Estimates from a network trained on simulations for possibly hypothetical materials:

crystal	space group	method	remark	predicted E_g [eV]
La₃Nb₃Pd₁₂CN	#216	ML-DFT-HSE06	-	0.0
Hf8Sb2N	C2/m	ML-DFT-HSE06	-	0.0
V₄NiGeC₂	#187	ML-DFT-HSE06	-	0.0
Nb₇Ru₆B₈	#174	ML-DFT-HSE06	-	0.0
CeBiTe	#129	ML-HSE06 with spin-orbit coupling	-	0.0
Pr₂Br₅	#11	ML-GW (G₀W₀@r²SCAN)	4f levels left out	1.6
NiAlTe	R3m	ML-DFT-HSE06	-	0.0
SiLi2IrO8	Cmmm	ML-DFT-HSE06	-	0.8
Ba₂GeB₂Pb₂SO₁₂	#147	ML-GW (G₀W₀@r²SCAN)	-	5.9
CsRe₃S₄Br₂	#14	ML-DFT-HSE06	-	2.7
SnSi₂As₄	#1	ML-DFT-HSE06	-	1.0
Rb₂CuCl₇	#139	ML-DFT-HSE06	-	1.6
Li₂CaNbF₈	#194	ML-DFT-HSE06	-	2.5
BeSiAsP	#9	ML-DD-r²SCANH with spin-orbit coupling	-	1.8
MoAgAsS	P63mc	ML-DFT-HSE06	-	0.8
Ca2AuAs2	C2/m	ML-DFT-HSE06	-	0.0